{"formula": "MgSe(100) (Fm-3m) on BaO2(001) (I4/mmm)", "xc": "ML-r2SCAN+rVV10 with HSE06 band edges", "valence offset (film less substrate) [eV]": 1.16}
{"formula": "Cu2CdSiSe4(010) (Pmn2_1) on SnO2(110) (P4_2/mnm)", "xc": "ML-r2SCAN+rVV10 with HSE06 band edges", "valence offset (film less substrate) [eV]": 2.73}
{"formula": "CdCl2(0001) (R-3m) on ZrOS(110) (P2_13)", "xc": "ML-r2SCAN+rVV10 with HSE06 band edges", "valence offset (film less substrate) [eV]": -2.15}
{"formula": "AgCd2GaS4(010) (Pmn2_1) on HfO2(001) (P4_2/nmc), coincidence cell 2", "xc": "ML-r2SCAN+rVV10 with HSE06 band edges", "valence offset (film less substrate) [eV]": 2.36}
{"formula": "P21/c NdS2(100) on Fm-3m Mg2Si(111)", "xc": "ML-r2SCAN+rVV10 with HSE06 band edges", "remark": "4f levels left out", "valence offset (film less substrate) [eV]": -1.34}
{"formula": "C2/m As2Te3(100) on P63/mmc SrCuAs(10-10)", "xc": "ML-r2SCAN+rVV10 with HSE06 band edges", "valence offset (film less substrate) [eV]": -0.86}
{"formula": "F-43m ErNiSb(110) on P42/mnm SnO2(110)", "xc": "ML-r2SCAN+rVV10 with HSE06 band edges", "remark": "4f levels left out", "valence offset (film less substrate) [eV]": 3.37}
{"formula": "AgAlTe2(101) (I-42d) on CuGaO2(01-12) (R-3m)", "xc": "ML-r2SCAN+rVV10 with HSE06 band edges", "valence offset (film less substrate) [eV]": 0.93}
{"formula": "SrZnF4(001) (I4_1/a) on HfO2(001) (P4_2/nmc), coincidence cell 2", "xc": "ML-r2SCAN+rVV10 with HSE06 band edges", "valence offset (film less substrate) [eV]": -1.83}
{"formula": "Si3N4(10-10) (P31c) on Ba3As2O8(0001) (R-3m)", "xc": "ML-r2SCAN+rVV10 with HSE06 band edges", "valence offset (film less substrate) [eV]": 2.33}
{"formula": "YScO3(001) (Pnma) on SiGe(110) (F-43m)", "xc": "ML-r2SCAN+rVV10 with HSE06 band edges", "valence offset (film less substrate) [eV]": -3.75}
{"formula": "GeAsSe(001) (Pnna) on BaMg2Bi2(0001) (P-3m1)", "xc": "ML-r2SCAN+rVV10 with HSE06 band edges", "valence offset (film less substrate) [eV]": -2.16}
{"formula": "KMgF3(100) (Pm-3m) on BeTe(100) (F-43m)", "xc": "ML-r2SCAN+rVV10 with HSE06 band edges", "valence offset (film less substrate) [eV]": -5.85}
{"formula": "CuBr(100) (F-43m) on Li3P(0001) (P6_3/mmc)", "xc": "ML-r2SCAN+rVV10 with HSE06 band edges", "valence offset (film less substrate) [eV]": -0.57}
{"formula": "ScNbO4(010) (P2/c) on Na3OCl(110) (Pm-3m), coincidence cell 2", "xc": "ML-r2SCAN+rVV10 with HSE06 band edges", "valence offset (film less substrate) [eV]": -2.69}
{"formula": "ZnS(100) (F-43m) on RbHgF3(100) (Pm-3m)", "xc": "ML-r2SCAN+rVV10 with HSE06 band edges", "valence offset (film less substrate) [eV]": 0.82}
{"formula": "LiCl(100) (Fm-3m) on ZrOSe(001) (P4/nmm)", "xc": "ML-r2SCAN+rVV10 with HSE06 band edges", "valence offset (film less substrate) [eV]": -1.71}
{"formula": "Fm-3m RbCl(110) on P63/mmc BaAgSb(10-10)", "xc": "ML-r2SCAN+rVV10 with HSE06 band edges", "valence offset (film less substrate) [eV]": -4.98}
{"formula": "KF(100) (Fm-3m) on MgAl2O4(110) (Fd-3m)", "xc": "ML-r2SCAN+rVV10 with HSE06 band edges", "valence offset (film less substrate) [eV]": -1.97}
{"formula": "PbSe(100) (Fm-3m) on GeTe(11-20) (R3m), coincidence cell 2", "xc": "ML-r2SCAN+rVV10 with HSE06 band edges", "valence offset (film less substrate) [eV]": -0.18}
{"formula": "GaP(110) (F-43m) on BaTiO3(010) (Amm2), coincidence cell 2", "xc": "ML-r2SCAN+rVV10 with HSE06 band edges", "valence offset (film less substrate) [eV]": 3.14}
{"formula": "AlN(10-10) (P6_3mc) on TiS3(10-1) (P2_1/m), coincidence cell 2", "xc": "ML-r2SCAN+rVV10 with HSE06 band edges", "valence offset (film less substrate) [eV]": -1.38}
{"formula": "RbTmS2(10-14) (R-3m) on BiOI(001) (P4/nmm)", "xc": "ML-r2SCAN+rVV10 with HSE06 band edges", "remark": "4f levels left out", "valence offset (film less substrate) [eV]": 1.68}
{"formula": "Cs2PbCl6(111) (Fm-3m) on WSe2(0001) (P6_3/mmc)", "xc": "ML-r2SCAN+rVV10 with HSE06 band edges", "valence offset (film less substrate) [eV]": -2.22}
{"formula": "Pmc21 AlInN2(100) [wurtzite (11-20)] on I-42d AgAlTe2(110)", "xc": "ML-r2SCAN+rVV10 with HSE06 band edges", "valence offset (film less substrate) [eV]": -1.06}
{"formula": "Bi4Ge3O12(110) (I-43d) on Bi4Si3O12(110) (I-43d)", "xc": "ML-r2SCAN+rVV10 with HSE06 band edges", "valence offset (film less substrate) [eV]": -0.06}
{"formula": "SrO(100) (Fm-3m) on RbF(100) (Fm-3m)", "xc": "ML-r2SCAN+rVV10 with HSE06 band edges", "valence offset (film less substrate) [eV]": 3.46}
{"formula": "SrGa2Te4(010) (Cccm) on MgSiAs2(100) (I-42d)", "xc": "ML-r2SCAN+rVV10 with HSE06 band edges", "valence offset (film less substrate) [eV]": -0.12}
{"formula": "K2Se(111) (Fm-3m) on Li2S(110) (Fm-3m)", "xc": "ML-r2SCAN+rVV10 with HSE06 band edges", "valence offset (film less substrate) [eV]": 0.93}
{"formula": "BaSb2O6(11-20) (P-31m) on Ge(110) (Fd-3m), coincidence cell 2", "xc": "ML-r2SCAN+rVV10 with HSE06 band edges", "valence offset (film less substrate) [eV]": -4.15}
{"formula": "RbTbS2(0001) (R-3m) on SrCaGe(001) (Pnma)", "xc": "ML-r2SCAN+rVV10 with HSE06 band edges", "remark": "4f levels left out", "valence offset (film less substrate) [eV]": -1.83}
{"formula": "SnS2(0001) (P-3m1) on Cu2ZnSnS4(100) (I-4)", "xc": "ML-r2SCAN+rVV10 with HSE06 band edges", "valence offset (film less substrate) [eV]": -0.61}